Machine-learning estimates, not calculations

| crystal | method | remark | work of separation [J/m²] |
|---|---|---|---|
| L12 NbIr₃(100)/monoclinic Ni₃Sn₄(001) interface | surrogate r2SCAN+rVV10 | - | 3.82 |
| Fm-3m MgO(100) on Cmc21 Rb2S3(010) | surrogate r2SCAN+rVV10 | - | 0.4 |
| WC-type MoP(101̄1)/monoclinic TiO(201) interface | surrogate r2SCAN+rVV10 | - | 2.75 |
| monoclinic NbAs₂(001)/orthorhombic LiC(101) interface | surrogate r2SCAN+rVV10 | this method failed a lab check: work of separation | 1.34 |
| Im-3m Ta(110) on P63/mmc Er(10-11) | surrogate r2SCAN+rVV10 | - | 3.24 |
| CsCl-type SmRh(111)/cubic InP(111)B interface | surrogate r2SCAN+rVV10 | this method failed a lab check: work of separation | 2.78 |
| Li(110) on LaGaO3(120) (orthorhombic perovskite structure) | surrogate r2SCAN+rVV10 | this method failed a lab check: a work of adhesion's change between two substrates | 1.69 |
| P63/mmc Ru(10-11) on I41/amd TbVO4(100) | surrogate r2SCAN+rVV10 | this method failed a lab check: work of separation | 1.34 |
| tetragonal Ta₂B(211)/tetragonal MnIr(110) interface | surrogate r2SCAN+rVV10 | - | 4.77 |
| F-43m InP(110) on R-3m Bi2GeTe4(0001) | surrogate r2SCAN+rVV10 | - | 0.23 |
| cubic ZnS(110)/perovskite GdGaO₃(001) interface | surrogate r2SCAN+rVV10 | - | 1.41 |
| tetragonal CuAlSe₂(101)/rhombohedral Ga₂O₃(101̄1) interface | surrogate r2SCAN+rVV10 | - | 0.83 |
| cubic CoSi₂(110)/orthorhombic Ge₂ON₂(100) interface | surrogate r2SCAN+rVV10 | this method failed a lab check: work of separation | 3.01 |
| cubic LaPt₂(100)/orthorhombic NbB(111) interface | surrogate r2SCAN+rVV10 | - | 3.37 |
| hexagonal HfB₂(101̄1)/delafossite CuCrO₂(112̄0) interface | surrogate r2SCAN+rVV10 | this method failed a lab check: work of separation | 2.17 |
| Fm-3m ZrN(100) on I4/mmm WSi2(001) | surrogate r2SCAN+rVV10 | - | 3.15 |
| tetragonal Nb₅Ge₃(110)/cubic PtAl(100) interface | surrogate r2SCAN+rVV10 | - | 3.3 |
| pyrite-type PdAs₂(100)/cubic Cu₃Au(100) interface | surrogate r2SCAN+rVV10 | - | 2.52 |
| I4/mmm In(001) on Fm-3m LaH2(110) | surrogate r2SCAN+rVV10 | - | 1.34 |
| trigonal GaAsO₄(011̄2)/trigonal BeF₂(101̄0) interface | surrogate r2SCAN+rVV10 | - | 1.58 |
| tetragonal CaO₂(001)/tetragonal KInTe₂(110) interface | surrogate r2SCAN+rVV10 | - | 0.53 |
| cubic HfN(100)/trigonal Zr₅Te₆(112̄0) interface | surrogate r2SCAN+rVV10 | - | 1.74 |
| orthorhombic ScSi(111)/orthorhombic Ir₂Si(001) interface | surrogate r2SCAN+rVV10 | - | 3.97 |
| hexagonal Zn(0001)/tetragonal SrMoO₄(101) interface | surrogate r2SCAN+rVV10 | this method failed a lab check: work of separation | 0.55 |